Sb(0001) on MoB(110) (α-MoB structure) | ML-r²SCAN+rVV10 (remark: this method failed a lab check) | contact angle 0 degrees
MoO<sub>2</sub>(−101) covered by Pb(111) | ML-r²SCAN+rVV10 (remark: this method failed a lab check) | contact angle 84 degrees
CuZn(110) on NbB(010) (CrB structure) | ML-r²SCAN+rVV10 (remark: this method failed a lab check) | contact angle 0 degrees
NiSi<sub>2</sub>(110) covered by Y(0001) | ML-r²SCAN+rVV10 (remark: this method failed a lab check) | contact angle 0 degrees
BaWO<sub>4</sub>(001) covered by Ni(111) | ML-r²SCAN+rVV10 (remark: this method failed a lab check) | contact angle 133 degrees
Mo<sub>2</sub>C(101) covered by Cu(111) | ML-r²SCAN+rVV10 (remark: this method failed a lab check) | contact angle 39 degrees
TiO2-terminated SrTiO<sub>3</sub>(001) covered by RuAl(110) | ML-r²SCAN+rVV10 (remark: this method failed a lab check) | contact angle 113 degrees
quartz-type SiO<sub>2</sub>(0001) covered by CuAu(101) | ML-r²SCAN+rVV10 (remark: this method failed a lab check) | contact angle 139 degrees
β-gallia-type Ga<sub>2</sub>O<sub>3</sub>(100) covered by Sn(100) | ML-r²SCAN+rVV10 (remark: this method failed a lab check) | contact angle 105 degrees
MgTiO<sub>3</sub>(10−14) covered by Zn(0001) | ML-r²SCAN+rVV10 (remark: this method failed a lab check) | contact angle 93 degrees
Al-terminated Nb<sub>2</sub>AlC(0001) covered by Rh(111) | ML-r²SCAN+rVV10 (remark: this method failed a lab check) | contact angle 25 degrees
LaAlO<sub>3</sub>(10−14) covered by La(111) | ML-r²SCAN+rVV10 (remark: this method failed a lab check) | contact angle 31 degrees
ZnTiO<sub>3</sub>(0001) covered by Pb(111) | ML-r²SCAN+rVV10 (remark: this method failed a lab check) | contact angle 61 degrees
Nb<sub>2</sub>O<sub>5</sub>(100) covered by Na(110) | ML-r²SCAN+rVV10 (remark: this method failed a lab check) | contact angle 1 degrees
Sn-terminated SrSnO<sub>3</sub>(010) covered by Mo(110) | ML-r²SCAN+rVV10 (remark: this method failed a lab check) | contact angle 99 degrees
Pb(111) on PtCoO2(11−20) (delafossite structure) | ML-r²SCAN+rVV10 (remark: this method failed a lab check) | contact angle 0 degrees
Ta-terminated Ta<sub>2</sub>B(001) covered by Ni(001) | ML-r²SCAN+rVV10 (remark: this method failed a lab check) | contact angle 24 degrees
rutile-type TiO<sub>2</sub>(100) covered by Pb(111) | ML-r²SCAN+rVV10 (remark: this method failed a lab check) | contact angle 96 degrees
Pt(111) on CoSi2(111) (fluorite structure) | ML-r²SCAN+rVV10 (remark: this method failed a lab check) | contact angle 7 degrees
α-cristobalite-type SiO<sub>2</sub>(111) covered by Cu<sub>3</sub>Au(111) | ML-r²SCAN+rVV10 (remark: this method failed a lab check) | contact angle 127 degrees
IrSi(010) covered by Ga(010) | ML-r²SCAN+rVV10 (remark: this method failed a lab check) | contact angle 14 degrees
Li<sub>2</sub>O(111) covered by RuAl(110) | ML-r²SCAN+rVV10 (remark: this method failed a lab check) | contact angle 138 degrees
Cd(0001) on Ta2C(01−11) (anti-CdI2 structure) | ML-r²SCAN+rVV10 (remark: this method failed a lab check) | contact angle 0 degrees
BaWO<sub>4</sub>(101) covered by Ni(001) | ML-r²SCAN+rVV10 (remark: this method failed a lab check) | contact angle 138 degrees
quartz-type SiO<sub>2</sub>(0001) covered by Na(110) | ML-r²SCAN+rVV10 (remark: this method failed a lab check) | contact angle 112 degrees
CoSi<sub>2</sub>(111) covered by CuPd(110) | ML-r²SCAN+rVV10 (remark: this method failed a lab check) | contact angle 30 degrees
Li(110) on SiO2(101) (α-cristobalite structure) | ML-r²SCAN+rVV10 (remark: this method failed a lab check) | contact angle 93 degrees
Pb(001) on PtCoO2(01−12) (delafossite structure) | ML-r²SCAN+rVV10 (remark: this method failed a lab check) | contact angle 0 degrees
WC-terminated W<sub>2</sub>C(110) covered by Mg(0001) | ML-r²SCAN+rVV10 (remark: this method failed a lab check) | contact angle 0 degrees
corundum-type In<sub>2</sub>O<sub>3</sub>(0001) covered by Fe(110) | ML-r²SCAN+rVV10 (remark: this method failed a lab check) | contact angle 111 degrees
4H-type SiC(10−10) covered by Mo(110) | ML-r²SCAN+rVV10 (remark: this method failed a lab check) | contact angle 77 degrees
B-terminated TaB<sub>2</sub>(0001) covered by Pb(111) | ML-r²SCAN+rVV10 (remark: this method failed a lab check) | contact angle 0 degrees